Surrogate-model predictions

the tetragonal Nb5Se4(100)/hexagonal MoC(11-20) interface was studied in ML-predicted r2SCAN+rVV10, where its work of separation equals 1.8 J/m².
the cubic PtSn2(111)/hexagonal TiB2(0001) interface was studied in ML-predicted r2SCAN+rVV10, where its work of separation equals 3.2 J/m².
the fcc Ac(111)/rutile IrO2(110) interface was studied in ML-predicted r2SCAN+rVV10, where its work of separation equals 4.6 J/m².
the tetragonal Sn(110)/cubic YN(100) interface was studied in ML-predicted r2SCAN+rVV10 (remark: this method failed a lab check: work of separation), where its work of separation equals 0.8 J/m².
Pm-3m Pd3Sn(100) on Pmc21 InGaN2(100) [wurtzite (11-20)] was studied in ML-predicted r2SCAN+rVV10 (remark: this method failed a lab check: work of separation), where its work of separation equals 2.2 J/m².
Within ML-predicted r2SCAN+rVV10, the cubic NiMnSb(100)/rutile IrO2(100) interface is found to have a work of separation of 3.4 J/m².
Fd-3m LuIr2(111) on Fm-3m Pd(111) was studied in ML-predicted r2SCAN+rVV10, where its work of separation equals 4.3 J/m².
Within ML-predicted r2SCAN+rVV10, Pnma SrSnO3(001) on Pnma LaScO3(001) is found to have a work of separation of 3.1 J/m².